Neither calculated nor measured, every value below is a machine-learned model's estimate of what the named method would find. Some random noise has been added.

If ML-DFT-HSE06 is used for the In(B)–Ag(i) pair in h-BN, the resulting E_bind (neutral defects, energy released on pairing) is 1.9 eV.
Next is N substituting for Si at the Pt2Si/Si(110) interface (remark: an idealized interface), where ML-DFT-r2SCAN puts the bulk-to-interface segregation energy at about -1.5 eV.
The ML-DFT-HSE06 functional places the Eb (energy released on pairing) for neutral pair from neutral constituents for a Pt_Sn-Si_Sn pair in α-tin monoxide at 1.8 eV.
The ML-DFT-HSE06 result for the interstitial binding energy (relative to the existing neutral cluster and a distant neutral interstitial, positive if bound) of diamond cubic Si (Fd-3m) containing one Cl atom in an interstitial position attached to the vacancy-dopant cluster SeV is about 4.04 eV.
Our ML-DFT-HSE06 estimate of the pairing energy (neutral defects, isolated defects minus complex) for Re on Si's site next to interstitial Ru in diamond cubic Si (Fd-3m) is 2.20 eV.
Based on ML-DFT-HSE06, the interstitial-to-cluster binding energy for the vacancy-centred TeV cluster in elemental silicon (Si) with Ag at an interstitial site attached (remark: all defects neutral) is estimated at about 4.1 eV.
The ML-DFT-r2SCAN number for the segregation energy of the amorphous ScTaO4/Si(001) heterointerface hosting the Fe interstitial (remark: an idealized interface; a learned potential made the glass) is 0.04 eV.
